Estimates for ideal, clean interfaces

* film of Pa3̄ PdAs₂(110) on P4/mbm Mo₃B₂(110): ML-predicted r2SCAN+rVV10 work of separation (WoS) 3.52 J/m²
* film of P4₂/mnm V₈N(110) on I4/mcm SrS₂(001): ML-predicted r2SCAN+rVV10 (remark: this method failed a lab check: work of separation) work of separation (WoS) 3.68 J/m²
* film of Pm3̄m Cu₃Au(111) on P3̄m1 CaMg₂N₂(0001): ML-predicted r2SCAN+rVV10 (remark: this method failed a lab check: work of separation) work of separation (WoS) 1.38 J/m²
* film of Im3̄m Cr(100) on P6₃/mmc MgMoN₂(101̄2): ML-predicted r2SCAN+rVV10 (remark: this method failed a lab check: work of separation) work of separation (WoS) 4.08 J/m²